Estimated by a model fitted to DFT

estimated r²SCAN+rVV10 gives Os(0001)/TiAl-terminated Ti3AlN(111) (remark: this method has passed no lab check, and failed one on pairs that react) a work of separation (WoS) of 5.76 J/m².
estimated r²SCAN+rVV10 predicts that P6/mmm LaCu2(10-11) on P63/mmc Ti3AlC2(0001) has a work of interfacial separation of 3.02 J/m².
estimated r²SCAN+rVV10 predicts that Pbcm TlF(100) on F-43m SiGe(110) has a work of interfacial separation of 0.37 J/m².
estimated r²SCAN+rVV10 gives Fm-3m PrH2(111) on Fm-3m Au(111) a work of interfacial separation of 2.1 J/m².
estimated r²SCAN+rVV10 gives a film of Cu3NbSe4(100) on ThOS(001) a work of interfacial separation of 0.84 J/m².
estimated r²SCAN+rVV10 predicts that a film of RbTmS2(0001) on SrIn2P2(0001) has a work of interfacial separation of 0.33 J/m².
estimated r²SCAN+rVV10 predicts that a film of bcc W(100) on Pd13Te3(100) has a work of interfacial separation of 5.42 J/m².
estimated r²SCAN+rVV10 gives a film of B(10-11) on Bi2Te2Se(0001) a work of interfacial separation of 1.49 J/m².
estimated r²SCAN+rVV10 gives P63/mmc Ta2AlC(0001) on P-3m1 HfS2(0001) (remark: this method failed a lab check: work of separation) a work of interfacial separation of 1.98 J/m².
estimated r²SCAN+rVV10 gives P-6m2 LiPd(10-10) on P-3m1 MgBr2(0001) (remark: this method failed a lab check: work of separation) a work of interfacial separation of 0.47 J/m².
estimated r²SCAN+rVV10 gives Ir(001) on MoSi2(001) (molybdenum disilicide structure) (remark: this method has passed no lab check, and failed one on pairs that react) a work of separation (WoS) of 5.36 J/m².
estimated r²SCAN+rVV10 predicts that a film of V2GaC(0001) on Ru(10-10) has a work of interfacial separation of 5.88 J/m².
estimated r²SCAN+rVV10 predicts that a film of Hf2Ge(112) on Ar(110) (remark: this method failed a lab check: work of separation) has a work of interfacial separation of 0.15 J/m².
estimated r²SCAN+rVV10 predicts that a film of Cu3Al(100) on AgCoO2(0001) (remark: this method failed a lab check: work of separation) has a work of interfacial separation of 2.35 J/m².
estimated r²SCAN+rVV10 predicts that P-6m2 ZrTe(10-11) on Fd-3m YNi2(100) has a work of interfacial separation of 2.81 J/m².
estimated r²SCAN+rVV10 gives Tl(0001)/NbSi2(0001) (remark: this method has passed no lab check, and failed one on pairs that react) a work of separation (WoS) of 1.51 J/m².
estimated r²SCAN+rVV10 predicts that a film of YGa2(10-11) on Pd4Se(110) has a work of interfacial separation of 3.6 J/m².
estimated r²SCAN+rVV10 predicts that a film of InS(100) on AgIn5Se8(001) has a work of interfacial separation of 0.16 J/m².
estimated r²SCAN+rVV10 gives P21/c LaTaO4(100) on I4/mmm Sr2TiO4(001) a work of interfacial separation of 1.4 J/m².
estimated r²SCAN+rVV10 gives a film of MgB2(10-10) on ZrGeO4(112) (remark: this method failed a lab check: work of separation) a work of interfacial separation of 2.79 J/m².
estimated r²SCAN+rVV10 predicts that a film of YSe(100) on NbRu(101) has a work of interfacial separation of 1.94 J/m².
estimated r²SCAN+rVV10 gives Fm-3m Al(100) on Pnma PtGe(001) a work of interfacial separation of 2.27 J/m².
estimated r²SCAN+rVV10 gives a film of Pr2O2Se(0001) on cubic GeTe(111) a work of interfacial separation of 0.68 J/m².
estimated r²SCAN+rVV10 gives a film of LiRhO2(10-14) on LiF(100) a work of interfacial separation of 0.5 J/m².